P-6m2 TaN(11-20) on I-4 Ti3Ge(110) by ML-r2SCAN+rVV10 (remark: this method failed a lab check) -> W$_{sep}$ 4.30 J/m²